A fitted model's guesses:

compound, symmetry, system, functional, remark, result
Nb4VW3, Pmmm, -, ML-r2SCAN meta-GGA, -, plasma energy 5.11 eV
Mg8Cu4IrPt, Cm, (112) surface, ML-r2SCAN meta-GGA, -, specific surface energy 1.13 J m-2
tetragonal C12H36Cl2MoAs4, "I-42m, tetragonal", -, ML-r2SCAN+rVV10, -, hole mass 21.2 m_0
tetragonal Ca2RhNi, "P4/mmm, tetragonal", -, ML-r2SCAN meta-GGA, -, predicted energy gap 0.00 eV
NbS3, Cmcm, (010) surface, ML-r2SCAN meta-GGA, -, CO adsorption energy (r2SCAN) -0.24 eV
tetragonal BaPtIn2Sn, "I4mm, tetragonal", -, ML-r2SCAN meta-GGA, -, plasma energy 4.74 eV
"interface of MgSSe (Se fraction 0.8125) with Hg0.4375Cd0.0625Mg0.5S0.8125Se0.125Te0.0625, pseudomorphic on In0.96Ga0.04P(001)", -, -, ML-HSE06 + SOC, this method failed a lab check, CBO (second layer − the first layer) -1.27 eV
Cu2MgSiTe4, Pnma, -, ML-r2SCAN+rVV10, without LO-TO splitting, highest-frequency Γ mode without LO–TO splitting 374 cm⁻¹
TiO2(101) (I41/amd)/cubic LiCl(100), -, -, ML-r2SCAN+rVV10 with HSE06 band edges, -, VBO (film − the substrate) -0.58 eV
tetragonal HfCrSn2, "P4/nmm, tetragonal", -, ML-r2SCAN meta-GGA, -, G-modulus 45.8 GPa
hexagonal La, "P63/mmc, hexagonal", isolated Al solute atom, ML-r2SCAN meta-GGA, -, ΔH_sol (elemental solute reference) -0.65 eV
monolayer MoSi2N4 on TaN(100), -, -, ML-r2SCAN+rVV10, -, unrelaxed work of separation W_sep 0.85 J m-2
rhombohedral In12GaB3 (10-11), "R-3m, rhombohedral", -, ML-r2SCAN meta-GGA, -, E_vac − EF 4.02 eV
tetragonal NbZn8Si7As16 (100), "I-4, tetragonal", -, ML-r2SCAN meta-GGA, -, specific surface energy 0.76 J m-2
orthorhombic Y3NpO7, "C2221, orthorhombic", -, ML-r2SCAN meta-GGA, -, bulk modulus K 145 GPa
Cs3AlP2, Ibam, -, ML-HSE06 hybrid DFT, -, predicted energy gap 1.41 eV